Note: every value here is a machine-learned estimate of the named method's result; none was calculated or measured. Some random noise has been added.

The short answer is that the ML-predicted DFT-HSE06 complex binding energy (neutral defects, energy released on pairing) for a pair made of an interstitial Na atom and a Co-for-Ce substitution in ceria (CeO₂) (Fm3̄m) is 2.8 eV.
The predicted relaxed adhesion energy (work per area to split the interface, minimized over which surface keeps the impurity) for SiO2 (0001) (quartz structure) coated with Pt3Sn (111), with 4.9 carbon atoms per square nanometre at the boundary (remark: not checked against measurements), using ML-predicted DFT-r2SCAN, is 0.16 J/m^2.
ML-predicted DFT-HSE06 puts the binding energy for neutral defects (positive means attraction) for a nearest-neighbor Nb_Sc–Cuᵢ pair in cubic scandium(III) oxide (Ia-3, #206) at -0.2 eV.
System: Zn_{Si}–Cu_{i} in alpha-quartz SiO2 (P3221); functional: ML-predicted DFT-HSE06; binding energy (positive if they attract) (between neutral defects): 6.7 eV.
The value we adopt for the ML-predicted r2SCAN+rVV10 interfacial work of separation of ZrO2 (-111) (baddeleyite structure) coated with Rh (111), with 8.3 atoms of aluminum per square nanometre at the boundary (remark: this method failed a lab check: a work of adhesion's change between two substrates) is 1.8 J/m^2.
[ML-predicted DFT-HSE06] The pairing energy (neutral defects, energy released on pairing) for N on Ge's site next to Zr on Ge's site in zinc-blende SiGe (F-43m, an ordered alloy) is 2.26 eV.
ML-predicted DFT-HSE06 predicts the pairing energy for neutral defects (> 0 is attractive) for the Bi-Cu pair (Bi$_{Te}$–Cu$_{i}$) in cubic zinc telluride to be 1.9 eV.
At the ML-predicted DFT-HSE06 level, the association energy (positive = bound) for neutral defects for a C(Si)-Br(N) pair in β-Si3N4 (P63/m) is 3.59 eV.
Q: What is the ML-predicted DFT-HSE06 binding energy for neutral defects (positive means attraction) for a Cl–C defect pair (ClAs–CAs) in CuAu-type GaInAs₂ (alloy with ordered site occupancy)? A: 1.2 eV.
The ML-predicted DFT-HSE06 functional places the binding energy for neutral defects (isolated defects minus complex) for Pd on Si's site next to interstitial Ru in zinc-blende SiGe (F-43m, an ordered alloy) at about 1.80 eV.
At the ML-predicted DFT-r2SCAN level, the segregation energy (minimum dopant energy over interface sites minus its energy within the semiconductor) for the cobalt interstitial at the Be/Ge (110) interface (remark: an idealized interface) is -2.9 eV.
Going by ML-predicted DFT-r2SCAN, the work of adhesion (energy per area to part the interface into relaxed surfaces, leaving the impurity where the energy is lower) for W (110) in contact with PtCoO2 (11-20) (delafossite type) across an interface containing boron at a dose of 2.6e14 cm^-2 (remark: not checked against measurements) should be about 3.6 J/m^2.
ML-predicted DFT-HSE06 predicts the binding energy (energy cost of separating the pair) for neutral defects for a complex of a Cu substitutional and Mo at an interstitial site in Ge to be 1.8 eV.
The entry for Nb (110)/TiO2-terminated BaTiO3 (001) (cubic perovskite type) with nitrogen impurities at 1.3e15 cm⁻² between film and substrate (remark: this method failed a lab check: a work of adhesion's change between two substrates) records the ML-predicted r2SCAN+rVV10 work of separation (relaxed, with the impurity staying on whichever surface gives the lower energy) as 1.0 J/m^2.
With exchange and correlation described by ML-predicted DFT-HSE06, the total binding energy (energy released on assembling the neutral cluster from isolated neutral defects) for a vacancy with one Bi and two C on neighbouring lattice sites in diamond-cubic Ge (Fd-3m) is 2.1 eV.
For Ca on the Ge site next to Cu on the Si site in zinc-blende SiGe (F-43m, ordered alloy structure), the ML-predicted DFT-HSE06 pair binding energy (neutral pair from neutral constituents, > 0 is attractive) is 1.80 eV.
Estimated impurity-modified work of separation for the Fe (110)/NaCl (110) (rock salt type) junction incorporating 9.1 carbon atoms per square nanometre (remark: not checked against measurements) (ML-predicted DFT-r2SCAN): 0.6 J/m^2.
